Estimates for ideal, clean interfaces

Task: estimate the surrogate r2SCAN+rVV10 result for a film of lanthanum tristannide (110) (Pm-3m) on rhodium(100) (Fm-3m).
Answer: ideal work of separation 3.54 J m⁻²